At the ML-r²SCAN level, Li3Y3Te2O12 [Ia-3d] (temperature: 300) shows an isotopically pure average lattice thermal conductivity at room temperature (r2SCAN, BTE) of 7.0 W/(m K).
At the ML-r²SCAN level, Mg2PdO4 [P4122] (at 300 K) shows an isotopically pure lattice thermal conductivity of 32.0 W/(m K).
According to ML-r²SCAN, monoclinic Tl3Al7S12 [P21, no. 4] (temperature: 300) has an isotopically pure average lattice thermal conductivity at room temperature (r2SCAN, BTE) of 0.47 W/(m K).
According to ML-r2SCAN+U, monoclinic Fe4BiWO10 [Pc, no. 7] (at 300 K) has an isotopically pure lattice thermal conductivity of 2.36 W/(m K).
At the ML-r2SCAN+rVV10 level, orthorhombic CaZnSb2Te5 [Pmn21, no. 31] (at 300 K) shows an isotopically pure lattice thermal conductivity of 0.81 W/(m K).
According to ML-r²SCAN, monoclinic Ag2Mo2O7 [C2/m, no. 12] has an isotopically pure average lattice thermal conductivity at room temperature (r2SCAN, BTE) of 0.97 W/(m K).
According to ML-r²SCAN, rhombohedral Pb3WO6 [R3, no. 146] (at 300 K) has an isotopically pure lattice thermal conductivity of 1.18 W/(m K).
According to ML-r²SCAN, YCoSe2 [P21/c] (at 300 K) has an isotopically pure lattice thermal conductivity of 2.13 W/(m K).
At the ML-r²SCAN level, monoclinic TlAuS [C2, no. 5] (at 300 K) shows an isotopically pure lattice thermal conductivity of 1.08 W/(m K).
According to ML-r²SCAN, orthorhombic Nd3AlO6 [Cmc21, no. 36] (at 300 K) has an isotopically pure lattice thermal conductivity of 4.5 W/(m K).
At the ML-r²SCAN level, RbSm3F10 [Fm-3m] (at 300 K) shows an isotopically pure lattice thermal conductivity of 2.73 W/(m K).
According to ML-r²SCAN, triclinic Ba2Cd4Te3As6 [P-1, no. 2] (at 300 K) has an isotopically pure lattice thermal conductivity of 0.82 W/(m K).
According to ML-r²SCAN, 6H-A phase of Ba3NiSb2O9 (at 300 K) has an isotopically pure lattice thermal conductivity of 2.25 W/(m K).
At the ML-r²SCAN level, orthorhombic Be3AlN3 [Pnma, no. 62] (temperature: 300) shows an isotopically pure average lattice thermal conductivity at room temperature (r2SCAN, BTE) of 24.0 W/(m K).
At the ML-r²SCAN level, monoclinic Cu2MgSiSe3Cl [Cm, no. 8] (at 300 K) shows an isotopically pure lattice thermal conductivity of 2.64 W/(m K).
According to ML-r²SCAN, tetragonal RaY2PdO5 [P4/mbm, no. 127] (at 300 K) has an isotopically pure lattice thermal conductivity of 3.3 W/(m K).
According to ML-r²SCAN, triclinic ordered Sr0.125Ca0.875MgNbO4F [P-1, no. 2] (at 300 K) has an isotopically pure lattice thermal conductivity of 2.88 W/(m K).
At the ML-r²SCAN level, monoclinic NaTa3O8 [P21/c, no. 14] shows an isotopically pure average lattice thermal conductivity at room temperature (r2SCAN, BTE) of 3.5 W/(m K).
According to ML-r²SCAN, tetragonal BaCaSbF [P4/nmm, no. 129] has an isotopically pure average lattice thermal conductivity at room temperature (r2SCAN, BTE) of 2.70 W/(m K).
According to ML-r2SCAN+U, monoclinic NbAsO4·H2O [C2/c, no. 15] (at 300 K) has an isotopically pure lattice thermal conductivity of 3.8 W/(m K).
According to ML-r²SCAN, rhombohedral ordered PbZr0.5Ti0.5O3 [R3, no. 146] has an isotopically pure average lattice thermal conductivity at room temperature (r2SCAN, BTE) of 1.68 W/(m K).
According to ML-r2SCAN+rVV10, tetragonal WOI4 [I4, no. 79] (at 300 K) has an isotopically pure lattice thermal conductivity of 2.39 W/(m K).
At the ML-r²SCAN level, orthorhombic Zn3O2(CO3) [Pbam, no. 55] (at 300 K) shows an isotopically pure lattice thermal conductivity of 2.57 W/(m K).
According to ML-r²SCAN, orthorhombic SrLaCuS3 [Pnma, no. 62] (at 300 K) has an isotopically pure lattice thermal conductivity of 1.95 W/(m K).
According to ML-r²SCAN, tetragonal Ba2Cu3O4F2 [I4/mmm, no. 139] (at 300 K) has an isotopically pure lattice thermal conductivity of 2.40 W/(m K).
According to ML-r²SCAN, rhombohedral RbKLiAlF6 [R-3m, no. 166] (at 300 K) has an isotopically pure lattice thermal conductivity of 1.71 W/(m K).
At the ML-r²SCAN level, SrBi2Al2O7 [R32] (at 300 K) shows an isotopically pure lattice thermal conductivity of 1.89 W/(m K).
At the ML-r²SCAN level, Sr2Sc2O5 [Pnma] (at 300 K) shows an isotopically pure lattice thermal conductivity of 3.9 W/(m K).
According to ML-r²SCAN, orthorhombic ScCu3Si3C3N11 [Cmcm, no. 63] (at 300 K) has an isotopically pure lattice thermal conductivity of 5.3 W/(m K).
At the ML-r²SCAN level, rhombohedral AgLuW2O8 [R-3, no. 148] (at 300 K) shows an isotopically pure lattice thermal conductivity of 1.26 W/(m K).
According to ML-r²SCAN, orthorhombic Al2In7BN10 [P212121, no. 19] (at 300 K) has an isotopically pure lattice thermal conductivity of 18.8 W/(m K).
At the ML-r²SCAN level, triclinic ordered Cd0.5Zn0.5GeAs0.5P1.5 [P1, no. 1] (at 300 K) shows an isotopically pure lattice thermal conductivity of 14.8 W/(m K).